Machine-learning estimates, not calculations

Crystal  Theory  Remark  W_sep [J/m^2]
YPo(100) (Fm-3m) on AgYTe2(001) (P-421m)  surrogate r2SCAN+rVV10  this method failed a lab check: work of separation  0.44
Fm-3m Co2MnGa(100) on Pm-3m Ti3AlN(100)  surrogate r2SCAN+rVV10  -  5.27
P63/mmc Tc(0001) on Pm-3m YAg(100)  surrogate r2SCAN+rVV10  -  3.56
Al(111)/Fe2P-type Pd2Si(0001) interface  surrogate r2SCAN+rVV10  this method has passed no lab check, and failed one on pairs that react  2.84
P6/mmm HfB2(10-11) on Fm-3m HfC(100)  surrogate r2SCAN+rVV10  -  2.61
Au(110) (Fm-3m) on HfGeO4(001) (I41/a)  surrogate r2SCAN+rVV10  this method failed a lab check: work of separation  0.7
Pmna PdP2O6(010) on Pnma LaAsTe(101)  surrogate r2SCAN+rVV10  -  1.02
Pnma Pd3B(110) on Fm-3m Li3Sb(100)  surrogate r2SCAN+rVV10  this method failed a lab check: work of separation  2.15
RuB2(110) (Pmmn) on LaSeF(10-14) (P63/mmc)  surrogate r2SCAN+rVV10  this method failed a lab check: work of separation  1.26
Im-3m Fe(110) on Pm-3n Nb3Sn(100)  surrogate r2SCAN+rVV10  -  3.89
Au(001) on ReO3(110) (rhenium trioxide structure)  surrogate r2SCAN+rVV10  this method has passed no lab check, and failed one on pairs that react  0.5
V3B2(100) (P4/mbm) on La2BiO2(101) (I4/mmm)  surrogate r2SCAN+rVV10  -  2.24